Machine-learning estimates, not calculations

silicon, complex of interstitial O and an extra Co atom between lattice sites at nearest-neighbour separation; ML-predicted HSE06; binding energy (attraction positive) for Co_i(+1) + O_i(0) → Co_i–O_i(+1) 0.41 eV
4H-SiC, F on the C sublattice directly beside Cl at a site normally held by C; ML-predicted HSE06; binding energy, neutral complex from neutral partners 1.91 eV
wurtzite AlN, Cd_Al-W_Al pair; ML-HSE06; binding energy in the neutral charge state 3.67 eV
zinc-blende InP, nearest-neighbor pair of a Na_i interstitial and substitutional Be on the In sublattice; surrogate HSE06; pair binding energy at total charge 0 0.39 eV
monoclinic HfO2 (space group P21/c), nearest-neighbor pair of an extra, interstitial O atom and a Lu atom occupying a Hf site; ML-estimated HSE06; binding energy (attraction positive) for Lu_Hf(-1) + O_i(+1) → Lu_Hf–O_i(0) 0.61 eV
alpha-Al2O3, Ta substituting for Al next to an Y_Al substitution; ML-predicted HSE06; pair binding energy at total charge 0 0.49 eV
zinc-blende AlAs (space group F-43m), Li_i-Ni_i pair; surrogate HSE06; binding energy (positive if they attract) (Fermi level at the conduction band's bottom) 0.13 eV
beta-Ga2O3 (space group C2/m), Li_i-Na_i pair; estimated HSE06; E_B (neutral) -0.19 eV
zinc-blende ZnTe, P_Te substitution paired with sulfur on the tellurium site; surrogate HSE06; binding energy evaluated at the conduction band's bottom 0.07 eV
zinc-blende GaP (space group F-43m), nearest-neighbor pair of a Fe interstitial and As at a P site; ML-HSE06; binding energy evaluated at the conduction band's bottom 0.09 eV
m-ZrO2, nearest-neighbor pair of Ti in place of one Zr atom and a Ba_Zr substitution; estimated HSE06; binding energy for all-neutral constituents 1.01 eV
Hf0.5Zr0.5O2 in hafnia's polar orthorhombic form, with Hf and Zr in alternate (001) planes, Na occupying one Zr site as a nearest neighbour of a single Lu atom replacing Hf; ML-predicted HSE06; binding energy (positive if they attract) (Lu_Hf(-1) + Na_Zr(-3) → Lu_Hf–Na_Zr(-4)) -0.39 eV
diamond-cubic Ge, Zn on Ge's site next to interstitial Ni; ML-predicted HSE06; binding energy (positive if they attract) (between neutral defects) 0.74 eV
argutite (GeO2), Li_Ge-V_Ge complex; ML-estimated HSE06; binding energy for Li_Ge(-3) + v_Ge(-3) → Li_Ge–v_Ge(-6) -1.69 eV
SiGe, ordered as zinc blende (the real alloy is random), Ga_Ge-K_Ge complex; ML-HSE06; neutral complex dissociation energy 1 eV
rhombohedral LaAlO3, lanthanum vacancy beside germanium in place of one lanthanum atom; surrogate HSE06; binding energy with the Fermi level at the conduction band's bottom -0.81 eV
wurtzite GaN, Ca replacing a Ga atom paired with Zr substituting for Ga; ML-estimated HSE06; binding energy, neutral complex from neutral partners 3.27 eV
InGaZnO4 (space group P2/m), Hf on In's site next to Li on In's site, an ordered alloy; ML-HSE06; binding energy (positive if they attract) (Hf_In(+1) + Li_In(-1) → Hf_In–Li_In(0)) 0.61 eV
wurtzite ZnO, Li at an interstitial site and Nb on the Zn sublattice on neighbouring sites; ML-estimated HSE06; binding energy with pair and constituents neutral -0.44 eV
α-quartz SiO2, As on O's site next to Mg on Si's site; surrogate HSE06; binding energy (Fermi level at mid-gap) 2.65 eV
A-type La2O3, 1NN complex of As substituting for La with an interstitial Cl atom; ML-predicted HSE06; binding energy with pair and constituents neutral 1.04 eV
zinc-blende GaAs (space group F-43m), nearest-neighbor pair of an extra, interstitial H atom and a F_i interstitial; ML-estimated HSE06; neutral complex dissociation energy 2.2 eV
bixbyite In2O3 (space group Ia-3), S_O-F_i complex; ML-estimated HSE06; equilibrium binding energy at mid-gap 1.32 eV
rutile TiO2, nearest-neighbor pair of a Mn_Ti substitution and F replacing an O atom; surrogate HSE06; binding energy evaluated at mid-gap 0.03 eV